Rough figures, taken from calculations and perturbed at random

B at a Si site in 4H-SiC was studied in approximate HSE06 (remark: at or just beyond a band edge in HSE06), where its +1/0 charge-state transition energy above the VBM equals -0.05 eV.